Estimated by a model fitted to DFT

compound & method & remark & work of separation [J/m²] \\
\hline
silicon(100) with a VRh3(100) overlayer & ML-r2SCAN+rVV10 & this method failed a lab check: work of separation & 5.4 \\
LaNi2(100) with a Pt6Si5(001) overlayer & ML-r2SCAN+rVV10 & - & 3.5 \\
silver indium sulfide (110) with a Co2FeAl(110) overlayer & ML-r2SCAN+rVV10 & this method failed a lab check: work of separation & 2.04 \\
antimony selenide (101) with a barium orthostannate (001) overlayer & ML-r2SCAN+rVV10 & - & 0.26 \\
Zr2N2S(0001) with a KSmS2(0001) overlayer & ML-r2SCAN+rVV10 & - & 0.29 \\
RbSmO2(10-14) with an indium(101) overlayer & ML-r2SCAN+rVV10 & this method failed a lab check: work of separation & 0.54 \\
lead selenide (100) with a TaIr3(100) overlayer & ML-r2SCAN+rVV10 & this method failed a lab check: work of separation & 2.41 \\
P63/mmc Hf3Al3C5(0001) on P6/mmm LaCu2(0001) & ML-r2SCAN+rVV10 & - & 3.09 \\
potassium fluoride (100) with an aluminum phosphide (110) overlayer & ML-r2SCAN+rVV10 & - & 0.28 \\
Re(0001) on Sr-ended SrZrO3(010) (orthorhombic perovskite structure) & ML-r2SCAN+rVV10 & this method failed a lab check: a work of adhesion's change between two substrates & 0.99 \\
PbBi2S4(001) with a copper germanium telluride (010) overlayer & ML-r2SCAN+rVV10 & this method failed a lab check: work of separation & 0.42 \\
Rb2HgO2(110) with a zirconium monosilicide (001) overlayer & ML-r2SCAN+rVV10 & this method failed a lab check: work of separation & 1.5 \\
iridium(111) on an aluminum fluoride (11−20) substrate & ML-r2SCAN+rVV10 & this method failed a lab check: a work of adhesion's change between two substrates & 0.3 \\
Fm-3m TaC(100) on P63mc BeO(10-10) & ML-r2SCAN+rVV10 & this method failed a lab check: work of separation & 0.76 \\
Pnma PdGe(011) on P4/mmm NbIr(101) & ML-r2SCAN+rVV10 & - & 2.89 \\
niobium(110) with a Pd5B2(100) overlayer & ML-r2SCAN+rVV10 & - & 3.98 \\
Hf3AlN(010) with a hafnium ditelluride (0001) overlayer & ML-r2SCAN+rVV10 & - & 1.85 \\
rubidium hexachloroplatinate (100) with a gadolinium tantalate (11-1) overlayer & ML-r2SCAN+rVV10 & - & 0.28 \\
disilicon dinitride oxide (100) with a Ba2ZrO4(110) overlayer & ML-r2SCAN+rVV10 & - & 3.18 \\
ditungsten boride (001) with a Zr3Ge(100) overlayer & ML-r2SCAN+rVV10 & - & 4.47 \\
P-6m2 NbN(10-10) on Fm-3m GeTe(110) & ML-r2SCAN+rVV10 & this method failed a lab check: work of separation & 0.6 \\
titanium aluminide (110) with a copper dialuminide (110) overlayer & ML-r2SCAN+rVV10 & - & 2.82 \\
Ba3SnO(110) with a ditantalum nitride (10-10) overlayer & ML-r2SCAN+rVV10 & - & 1.6 \\
AlTi4N3(0001) with a copper(110) overlayer & ML-r2SCAN+rVV10 & - & 4.25 \\
Fm-3m Ni(110) on P6/mmm NbAu2(10-11) & ML-r2SCAN+rVV10 & - & 3.77 \\
platinum dioxide (100) with a HfRu(110) overlayer & ML-r2SCAN+rVV10 & this method failed a lab check: work of separation & 5.23 \\
Im-3m Na(100) on Fd-3m Pd13Te3(100) & ML-r2SCAN+rVV10 & - & 1.73 \\
AgMg(110) on O-ended PdCoO2(0001) (delafossite structure) & ML-r2SCAN+rVV10 & this method has passed no lab check, and failed one on pairs that react & 3.96 \\
barium iodide (001) with a lanthanum dihydride (111) overlayer & ML-r2SCAN+rVV10 & this method failed a lab check: work of separation & 0.53 \\
LiPd(10-10) with a magnesium(0001) overlayer & ML-r2SCAN+rVV10 & - & 2.83 \\
chromium monoboride (010) with a CuAl(001) overlayer & ML-r2SCAN+rVV10 & - & 4.93 \\
tetragonal zirconia(100) with an YRh2(100) overlayer & ML-r2SCAN+rVV10 & this method failed a lab check: work of separation & 2.19 \\